# Estimates from a network trained on simulations for materials that may not exist (not first-principles results)

Calculations on Li12Ag2KRbSi4O16 (I4/m) with ML-r2SCAN meta-GGA yield an electron effective mass along c of 0.65 m₀. With ML-r2SCAN meta-GGA, we obtain for sodium indium oxide (NaInO2) (P2_1) an electron effective mass along c of 0.29 m₀. With ML-r2SCAN meta-GGA, we obtain for Ag2TiScYS6 (P-31m) an electron effective mass along c of 1.50 m₀. With ML-r2SCAN+rVV10, we obtain for barium lutetium indium sulfide (Ba2LuInS5) (Cmc2_1) an electron effective mass along c of 0.40 m₀. Calculations on SrZn2Sn2O7 (I4/mmm) with ML-r2SCAN meta-GGA yield an electron effective mass along c of 0.30 m₀. With ML-r2SCAN meta-GGA, we obtain for lithium platinum scandium oxide (LiPtScO4) (Imma) an electron effective mass along c of 0.89 m₀. With ML-r2SCAN meta-GGA, we obtain for Ba3Br2F4 (I4/mmm) an electron effective mass along c of 1.08 m₀. Calculations on BiFeSe4 (I41/a) with ML-r2SCAN+U yield an electron effective mass along c of 1.68 m₀.